Estimates for ideal, clean interfaces

1. film of HfZrO4 (001) (P-1) [baddeleyite (001)] on Li3Sb (100) (Fm-3m): ML-r2SCAN+rVV10 interface separation energy 1.22 J/m^2
2. film of MoTe2 (001) (P2_1/m) on MgSiAs2 (110) (I-42d): ML-r2SCAN+rVV10 (remark: this method failed a lab check: work of separation) interface separation energy 0.23 J/m^2
3. film of Cr2AlC (0001) (P6_3/mmc) on IrF3 (10-14) (R-3c): ML-r2SCAN+rVV10 (remark: this method failed a lab check: work of separation) interface separation energy 4.21 J/m^2
4. film of Mo2B (211) (I4/mcm) on NaCl (100) (Fm-3m): ML-r2SCAN+rVV10 (remark: this method failed a lab check: work of separation) interface separation energy 0.6 J/m^2